Crystal, Symmetry, Theory, Electron polaron binding [meV]
In2WO6, P42/mnm, ML-r2SCAN meta-GGA, 145
Mg2WSe4, C2/c, ML-r2SCAN meta-GGA, 28
Pt3As2S8, P-3m1, ML-r2SCAN+rVV10 and r2SCAN, 5
Ge(SO3)2, C2/m, ML-r2SCAN meta-GGA, 164
LiCd2FeS4, P21, ML-r2SCAN meta-GGA, 86
BeY2S4, C2/m, ML-r2SCAN+rVV10 and r2SCAN, 67
Zn2SeO4, P2/c, ML-r2SCAN+rVV10 and r2SCAN, 185
YAgSe2, P-421m, ML-r2SCAN meta-GGA, 29
SrAg2GeSeS3, P1, ML-r2SCAN meta-GGA, 25
Pd2TiO6, Pnnm, ML-r2SCAN meta-GGA, 46
Lu3PO3, C2/m, ML-r2SCAN meta-GGA, 134
Ru2SCl2O10, P-1, ML-r2SCAN+rVV10 and r2SCAN, 151
Sc3In2N5, R-3m, ML-r2SCAN meta-GGA, 64
Sr6SnS8, Fm-3m, ML-r2SCAN meta-GGA, 55
Cu2GaBS4, I-4, ML-r2SCAN meta-GGA, 13
Ac2CeBiSb2S9, C2, ML-r2SCAN meta-GGA, 59
Sr4Ca2Ge3O12, Fd-3m, ML-r2SCAN meta-GGA, 128
Sr4CaGa2O8, I4/mmm, ML-r2SCAN meta-GGA, 135
Ca2Cd5Si8O22F2, C2/m, ML-r2SCAN meta-GGA, 150
BaSr2I2Br4, Pnma, ML-r2SCAN meta-GGA, 83
H7C2N6O2F, Immm, ML-r2SCAN+rVV10 and r2SCAN, 239
Sc2Zr5O13, R3, ML-r2SCAN meta-GGA, 377
BiAlF6, R-3, ML-r2SCAN meta-GGA, 270
BiMg2ScO6, R3, ML-r2SCAN meta-GGA, 126
GaAl7N8, P-1, ML-r2SCAN meta-GGA, 82
CaGa2Te2S2, P1, ML-r2SCAN+rVV10 and r2SCAN, 35
RaSiN2, Pbca, ML-r2SCAN meta-GGA, 96
CdInON, Pca21, ML-r2SCAN meta-GGA, 12
germanium dichloride, Pnma, ML-r2SCAN+rVV10 and r2SCAN, 113
Ca(SCN)F, Pnma, ML-r2SCAN+rVV10 and r2SCAN, 185
Nd2Pb2O7, Fd-3m, ML-r2SCAN meta-GGA, 74
RbHTeO3, P-1, ML-r2SCAN meta-GGA, 190